Surrogate-model predictions

At the ML-HSE06 level, a complex of substitutional Mo on the Hf sublattice and Si in place of one Hf atom in baddeleyite-type HfO2 (remark: shallow levels aren't counted) shows a E_C − ε(-1/-2) of 0.84 eV.